Approximate values from a learned model.

Task: estimate the ML-DFT-r2SCAN result for P and Zn on each other's sites in Ni2Zn3P (space group Fd-3m) (charge: 0).
Answer: close anti-site pair energy 1.82 eV

Q: What does ML-r2SCAN+rVV10 give for Cu₄Hf₃S₈ (space group P4₃32, no. 212)?
A: The predicted bandgap is 0.88 eV.

Task: estimate the ML-DFT-r2SCAN result for Na₆Ca₆Ga₂Ag₉Au (space group R3m, no. 160).
Answer: B_0 33.1 GPa

Q: What does ML-HSE06 + SOC give for an InₓAl₁₋ₓAs (x = 0.5)/GaAs₁₋ₓSbₓ (x = 0.6875) heterostructure (substrate: Ge(110)) (remark: this method failed a lab check)?
A: The ΔE_v (first layer relative to the second layer) is -0.96 eV.

Task: estimate the ML-DFT-r2SCAN result for a (001) slab of MgTeS₃ (space group Pnma, no. 62).
Answer: ionization potential 6.05 eV

Q: What does ML-DFT-r2SCAN give for Cu₇Fe₁₀TcO₂₄ (space group C2/m, no. 12)?
A: The B_0 is 177 GPa.

Q: What does ML-PBEsol+U give for Sc₂AlSO₆ (space group R3, no. 146)?
A: The clamped-ion dielectric permittivity ε(∞) is 4.44.

Task: estimate the ML-r2SCAN+rVV10 result for a skutterudite IrAs₃(110)/tetragonal Ga₂AsP(100) [zincblende (110)] junction (remark: this method failed a lab check).
Answer: work of separation 1.68 J/m^2

Q: What does ML-r2SCAN+rVV10 give for a (101̄) slab of YTa₃N₆ (space group P2₁/m, no. 11)?
A: The ionization potential is 5.28 eV.

Task: estimate the ML model of the study of a defect (r2SCAN+rVV10, against HSE06's band edges) result for the Ge_{As} defect in AsS (arsenic monosulfide) (space group Pbcn, no. 60) (remark: further charges may be stable).
Answer: E_f(defect) at E_F = (E_V + E_C)/2 for the most favorable chemical potentials 0.59 eV

Task: estimate the ML-r2SCAN+rVV10 with HSE06 band edges result for cubic ScPdSb(100) deposited on cubic BaSnO₃(110), fit 4.
Answer: ΔE_v (film relative to the substrate) 3.33 eV

Q: What does ML-DFT-r2SCAN give for BeBO₃ (space group P2₁/c, no. 14)?
A: The clamped-ion dielectric permittivity ε(∞) is 2.46.